Y3Al displays an ML-estimated electrical resistivity of 450 microhm-centimetres.